# Neural-network predictions for known or invented materials

CuCdInS3 in C2221; ML-r2SCAN+rVV10; G-modulus: 21.9 GPa
Mo(110) (Im-3m)/Bi2SiO5(110) (Cmc21) Schottky contact; ML-r2SCAN+rVV10 with HSE06 band edges (remark: this method failed a lab check); n-SBH: 0.86 eV
CuHf3N(150) surface in Cmcm; ML-r²SCAN; surface energy σ: 2.14 J m⁻²
SrTc2O8 in R3m; ML-r2SCAN+rVV10; predicted bandgap: 3.48 eV
Zr2RbO2N in P63/mmc, Rb–N antisite pair, charge: 0; ML-r2SCAN+U; energy cost of swapping two nearby atoms: 7.78 eV
PdPt3 in P4/mmm; ML-r2SCAN, from the Fermi surface; average Drude plasma frequency: 7.46 eV
Hf2AlPdLa in I-4m2; ML-r²SCAN; plasma frequency: 3.10 eV
In2Zr3Te6 in C2/m; ML-r²SCAN; predicted bandgap: 0.00 eV
WTiO5 in P21/c; ML-r2SCAN+U; valence-band hole effective mass: 3.02 m_e
Fe6GaB2 in Immm; ML-r²SCAN; plasma frequency: 3.17 eV
Ra2Mg3F10 in C2; ML-r²SCAN (remark: without LO-TO splitting); maximum zone-center phonon frequency (no LO-TO splitting): 530 cm-1
Sc3CsTe5 in C2/m; ML-r2SCAN and r2SCAN+rVV10; high-frequency dielectric constant: 8.8
Cmcm YGe(001) on Fm-3m CaO(100), fit 2; ML-r2SCAN+rVV10 with HSE06 band edges (remark: this method failed a lab check); n-SBH: 1.61 eV
B3H9Cl2N5 in Pm; ML-r2SCAN+rVV10; average electron effective mass: 1.36 m_e
Li6Mg2Zn2P4S9 in P-3m1; ML-r²SCAN; incompressibility: 51.7 GPa
PdSi15C16 in Cm; ML-r²SCAN; formation energy from the elements: -0.13 eV atom⁻¹